Surrogate-model predictions

With surrogate r2SCAN+rVV10, we obtain for P63/mmc TaS2(0001) on P63/mmc InSe(0001) (remark: this method failed a lab check: work of separation) a work of separation W_sep of 0.3 J/m2. Calculations on Ti(10-11) grown on Ti5Se4(110) with surrogate r2SCAN+rVV10 yield a work of separation W_sep of 2.7 J/m2. With surrogate r2SCAN+rVV10, we obtain for I4/mmm MoSi2(110) on Fm-3m CaS(100) (remark: this method failed a lab check: work of separation) a work of separation W_sep of 1.1 J/m2. With surrogate r2SCAN+rVV10, we obtain for Pm-3m VTc(111) on I4/mmm TiGa3(112) a work of separation W_sep of 4.1 J/m2. With surrogate r2SCAN+rVV10, we obtain for tetragonal MoO2(100) grown on Pm(0001) a work of separation W_sep of 3.2 J/m2. With surrogate r2SCAN+rVV10, we obtain for hexagonal Co(0001) grown on SrZrN2(10-14) (remark: this method failed a lab check: work of separation) a work of separation W_sep of 1.2 J/m2. With surrogate r2SCAN+rVV10, we obtain for Al(111) on NbN(110) (rock salt structure) (remark: this method has passed no lab check, and failed one on pairs that react) a work of separation W_sep of 3.2 J/m2. With surrogate r2SCAN+rVV10, we obtain for Pm-3m FeNi3(111) on Im-3m K(111) a work of separation W_sep of 1.2 J/m2. Calculations on Ag3Sn(021) grown on RuAl(110) with surrogate r2SCAN+rVV10 yield a work of separation W_sep of 2.7 J/m2. With surrogate r2SCAN+rVV10, we obtain for CuRhO2(10-14) grown on Ba2ZnN2(110) a work of separation W_sep of 1.5 J/m2. With surrogate r2SCAN+rVV10, we obtain for ScB2(0001) grown on δ-NbN(100) a work of separation W_sep of 3.8 J/m2. Calculations on TbMg(100) grown on BaCu2O2(001) with surrogate r2SCAN+rVV10 (remark: this method failed a lab check: work of separation) yield a work of separation W_sep of 2.8 J/m2. With surrogate r2SCAN+rVV10, we obtain for WS2(0001) grown on RbLuSe2(11-20) a work of separation W_sep of 0.3 J/m2. With surrogate r2SCAN+rVV10, we obtain for B-type pentoxide-type Nb2O5(100) with a TiN(001) overlayer (remark: this method failed a lab check: a work of adhesion's change between two substrates) a work of separation W_sep of 1.6 J/m2. Calculations on TaN(10-10) (P-6m2) grown on NiB(110) with surrogate r2SCAN+rVV10 yield a work of separation W_sep of 2.1 J/m2. Calculations on Ni(111) grown on IrO2(100) with surrogate r2SCAN+rVV10 yield a work of separation W_sep of 2.9 J/m2.